# Learned estimates of DFT results for possibly hypothetical materials (not first-principles results)

Compound; Symmetry; Functional; Remark; top zone-centre optical mode [cm⁻¹]
Cu3MnO4; I4/mmm; ML-r2SCAN+U; without LO-TO splitting; 582
monoclinic OsIrSiP7; P2_1; ML-r²SCAN; without LO-TO splitting; 535
hexagonal Al4Ge3O12; P-6; ML-r²SCAN; without LO-TO splitting; 977
hexagonal InScO3; P6_3/mmc; ML-r²SCAN; without LO-TO splitting; 678
rhombohedral TiAs2Se6; R3; ML-r2SCAN+rVV10; without LO-TO splitting; 328
tetragonal Ba2Ag2SeSF2; P4mm; ML-r²SCAN; without LO-TO splitting; 278
monoclinic zirconium selenite (Zr(SeO3)2); P2_1/c; ML-r²SCAN; without LO-TO splitting; 924
triclinic BeNb2O2F8; P-1; ML-r2SCAN+rVV10; without LO-TO splitting; 1137
rhombohedral VGaO2; R-3m; ML-r2SCANh; without LO-TO splitting; 618
GdFeO3-type bismuth manganite; -; ML-r2SCAN+U+rVV10; without LO-TO splitting; 570
SiBAsO6; P212121; ML-r²SCAN; without LO-TO splitting; 1244
AlGaFe4N6; P-1; ML-HSEsol; without LO-TO splitting; 765